Machine-learning estimates for known or invented materials (not calculations).

## K2PuCl6 (space group P-1)
ML-r2SCAN+rVV10 results
electron effective mass: 19.2 m_e

## InAs0.75P0.25/In0.75Al0.25As heterostructure, (001) orientation, at the in-plane lattice constant of In0.375Al0.625As
ML-HSE06 + SOC results
remark: this method failed a lab check
electron barrier from the first layer into the second: 0.24 eV